Estimated by a model fitted to DFT

## orthorhombic WTe2 (001)/cubic MgAg (111) junction
surrogate r2SCAN+rVV10 results
interfacial work of separation: 0.82 J m⁻²

## tetragonal Ga2AsP (001) [zincblende (100)]/monoclinic Y2MoO6 (100) junction
surrogate r2SCAN+rVV10 results
interfacial work of separation: 0.94 J m⁻²

## interface between Cu (111) and Ni2Si (101)
surrogate r2SCAN+rVV10 results
remark: this method has passed no lab check, and failed one on pairs that react
interfacial work of separation: 3.47 J m⁻²

## cubic LuS (100)/hexagonal HfB2 (11-20) junction
surrogate r2SCAN+rVV10 results
interfacial work of separation: 2.58 J m⁻²

## cubic IrSb3 (110)/cubic Ag2O (110) junction
surrogate r2SCAN+rVV10 results
interfacial work of separation: 1.71 J m⁻²

## P-6m2 NbN(10-10) on Pm-3m YPt3(111)
surrogate r2SCAN+rVV10 results
interfacial work of separation: 2.33 J m⁻²

## tetragonal Cu2ZnGeS4 (110)/cubic RbCl (110) junction
surrogate r2SCAN+rVV10 results
interfacial work of separation: 0.38 J m⁻²

## tetragonal NbAs (001)/cubic ScPt (110) junction
surrogate r2SCAN+rVV10 results
interfacial work of separation: 3.33 J m⁻²

## tetragonal TiGa3 (101)/hexagonal Pt2Ge (11-21) junction
surrogate r2SCAN+rVV10 results
interfacial work of separation: 3.07 J m⁻²

## orthorhombic CrB (111)/tetragonal Cu2HgGeS4 (110) junction
surrogate r2SCAN+rVV10 results
remark: this method failed a lab check: work of separation
interfacial work of separation: 1.79 J m⁻²

## tetragonal BaS3 (001)/HfO2 (100) (Pca2_1) junction
surrogate r2SCAN+rVV10 results
interfacial work of separation: 0.72 J m⁻²

## cubic Ta (110)/orthorhombic BiInO3 (010) junction
surrogate r2SCAN+rVV10 results
remark: this method failed a lab check: work of separation
interfacial work of separation: 3.89 J m⁻²